# Machine-learning estimates for known or invented materials

| formula | symmetry | case | method | remark | result |
|---|---|---|---|---|---|
| amorphous zirconium hafnium aluminum oxynitride (Hf/(Zr+Hf+Al) = 0.34, Al/(Zr+Hf+Al) = 0.3, N/(N+O) = 0.17) | - | - | ML-r2SCAN+rVV10 | a learned potential made the glass | formation energy -3.19 eV per atom |
| PoS₂ | P1 | - | ML-r2SCAN+rVV10 | - | estimated bandgap 1.20 eV |
| In4BrCl3 | Pmn21 | - | an ML model of an optimally tuned hybrid with spin-orbit coupling | - | estimated bandgap 2.29 eV |
| fcc Ga | - | barium dissolved at low concentration | ML-r2SCAN | - | ΔH_sol (elemental solute reference) 1.36 eV |
| BiCs₄K₂P | P-6m2 | - | ML-r2SCAN+rVV10 | - | shear modulus 5.5 GPa |
| GeMg₂O₄ | P4₁22 | Mg–Ge antisite pair, charge: 0 | ML-r2SCAN | - | close anti-site pair energy 1.23 eV |
| a-Ga₀.₀₇Sb₀.₁₇Te₀.₆₉Se₀.₀₇ | - | - | ML-r2SCAN+D3 | a learned potential made the glass | formation energy -0.03 eV per atom |
| PbO2 | Pbcn | (021) surface, from the bulk band edges | ML-r2SCAN | - | ionization potential (IP) 7.54 eV |
| crystalline MoZr on a-HfSiO₄ | - | - | ML-r2SCAN | a learned potential made the glass; this method failed a lab check | effective gate work function φm,eff 3.95 eV |
| interface of In₀.₉₃₇₅Al₀.₀₆₂₅As₀.₅P₀.₅ with AlSb on InAs(110) | - | - | ML-HSE06 + SOC | this method failed a lab check | conduction band discontinuity ΔEc (positive if higher in AlSb) 1.13 eV |
| BiNaSe₃Sr | C2/m | hydrogen interstitial (Hᵢ) | an ML model of the study of a defect (r2SCAN, against HSE06's band edges) | further charges may be stable | mid-gap defect formation energy in the most favourable chemical-potential limit 1.38 eV |
| Cl₆RbSnV | P312 | - | ML-r2SCAN+U+rVV10 and HSE06 | - | ε(0) 11.3 |
| As₄CdGe₂Zn | I-4 | (110) slab | ML-r2SCAN+rVV10 | - | specific surface energy 0.77 J m-2 |
| Co₁₃Cu₂Ga₃Zn | P-3m1 | - | ML-r2SCAN | - | plasma frequency ωp 5.71 eV |
| AgAlFe₄Ni₆ | C2/m | (31-1) slab | ML-r2SCAN | - | specific surface energy 1.99 J m-2 |
| GaS₂Tl | I-42d | - | ML-evGW0 | - | estimated bandgap 3.20 eV |
| crystalline HfNbN₂ on a-HfSiO₄ | - | - | ML-r2SCAN | a learned potential made the glass | W_sep (unrelaxed) 0.69 J m-2 |
| Ba₂CaMg₂O₁₆Si₄Sr₃ | Pm | (111) slab, from the bulk band edges | ML-HSE06 | - | ionization potential (IP) 6.17 eV |
| Fe₄Ge₁₀Ni₁₅SiV₂ | P-42m | - | ML-r2SCAN | - | estimated bandgap 0.00 eV |
| ScRh3B2 | P6/mmm | (0001) surface | ML-r2SCAN | - | specific surface energy 2.26 J m-2 |
| CrIrB4 | P6/mmm | - | ML-r2SCAN | - | bulk modulus B 263 GPa |
| PdPt₃Sn₄ | P-3m1 | (10-10) slab | ML-r2SCAN | - | work function Φ 4.43 eV |
| Co₂MnS₄Sn | I-42m | - | ML-r2SCAN | without LO-TO splitting | highest Γ-point phonon frequency 322 cm^-1 |
| TaNi₂ in contact with BP(001) | - | - | ML-r2SCAN with HSE06 band edges | this method failed a lab check | n-type barrier height 1.26 eV |